cubic Mg2Rh6C (Fm-3m)
functional: ML-DFT-r2SCAN
formation energy: -0.27 eV atom⁻¹

monoclinic Pb2HfO6 (C2)
functional: ML-r2SCANh
formation energy: -1.81 eV atom⁻¹

PaUS4 (I41/amd)
functional: ML-r2SCAN+D4
formation energy: -1.97 eV atom⁻¹

tetragonal Cd4MnFe4Al6Se20 (I-42m)
functional: ML-DFT-r2SCAN
formation energy: -0.77 eV atom⁻¹

Fr3CsK4Te4O12 (P-3m1)
functional: ML-r2SCAN+rVV10
formation energy: -1.64 eV atom⁻¹

tetragonal Cu2Ru6Pt10Rh17 (I4mm)
functional: ML-DFT-r2SCAN
formation energy: -0.04 eV atom⁻¹

MoMnP2 (Pmn21)
functional: ML-DFT-r2SCAN
formation energy: -0.62 eV atom⁻¹

triclinic CeTmLuGeO7 (P-1)
functional: ML-r2SCAN0
formation energy: -3.39 eV atom⁻¹

hexagonal V7Ru6B8 (P6/m)
functional: ML-DFT-r2SCAN
formation energy: -0.64 eV atom⁻¹

Co2MgO4 (I41/amd)
functional: ML-r2SCAN+U
formation energy: -1.74 eV atom⁻¹

La3Si3Cl2 (P-6m2)
functional: ML-r2SCAN+rVV10
formation energy: -1.49 eV atom⁻¹

Hg2TeCl3 (P21/c)
functional: ML-DFT-r2SCAN
formation energy: -0.71 eV atom⁻¹